# Output of a DFT surrogate for real and hypothetical materials

We ran ML-r2SCAN on CsKAs (space group P6₃/mmc) and found that its electronic permittivity is 6.61.
We ran ML-r²SCAN and r²SCAN+rVV10 on Si₂Ge₄MoS₁₄ (space group P1̄) and found that its electronic permittivity is 5.49.
When AgNbO3 (space group R3c) is calculated with ML-HSE06, the electronic permittivity is 5.46.
When Zr₆TeSO₁₆ (space group Ama2) is calculated with ML-HSE06, on the structure from r²SCAN+U, the electronic permittivity is 4.16.
When Mn2LaTaO6 (space group Pc) is calculated with ML-r2SCAN, the electronic permittivity is 4.88.
When SrCd₂Ni₂P₂S₇ (space group P2₁) is calculated with ML-r2SCAN, the electronic permittivity is 7.18.
When Rb₈Ag₇Br₁₅ (space group Cmcm) is calculated with ML-r²SCAN and r²SCAN+rVV10, the electronic permittivity is 3.27.
We ran ML-r2SCAN on RbNa₃LiTcO₆ (space group Cmm2) and found that its electronic permittivity by r2SCAN is 3.54.
We ran ML-r²SCAN and HSE06 on KInMo₂O₈ (space group Cmce) and found that its electronic permittivity is 3.01.
We ran ML-r2SCAN on potassium tricyanomethanide (space group P1̄) and found that its electronic permittivity by r2SCAN is 2.38.
We ran ML-HSE06 on Li₂CaHfF₈ (space group I4̄) and found that its electronic permittivity is 2.16.
We ran ML-r2SCAN on Ca₃BiP (space group Pmma) and found that its electronic permittivity by r2SCAN is 9.0.